Surrogate-model predictions for known or invented materials (not calculations)

crystal & space group & theory & optical reflectivity R at 550 nm [%] \\
\hline
tetragonal SrIrTeGe$_{2}$ & #129 & ML-DFT (r2SCAN) & 42.8 \\
CoRh4W & C2/m & ML-DFT (r2SCAN) & 67.9 \\
monoclinic Ti$_{2}$BRu$_{3}$C$_{4}$ & #12 & ML-DFT (r2SCAN) & 53.5 \\
cubic CaLaBiGaO$_{6}$ & #216 & ML-DFT (r2SCAN) & 13.3 \\
tetragonal CaNiIrPt$_{2}$ & #119 & ML-DFT (r2SCAN) & 59.3 \\
orthorhombic CrMoB & #62 & ML-DFT (r2SCAN) & 54.9 \\
tetragonal SmHf$_{4}$VRu$_{3}$Pt$_{4}$Rh$_{3}$ & #123 & ML-DFT (r2SCAN) & 53.1 \\
hexagonal Co$_{7}$Ge$_{4}$ & #187 & ML-DFT (r2SCAN) & 52.4 \\